Properties predicted by machine learning:

With ML-r2SCAN+U and PBEsol+U, we obtain for BaCrP2O7 (space group P21/c, No. 14) an electronic polarizability of 14.5 Å³ per formula unit.